Compound, Symmetry, Theory, E-modulus [GPa]
Y6Si5, Ibam, ML-DFT (r2SCAN), 122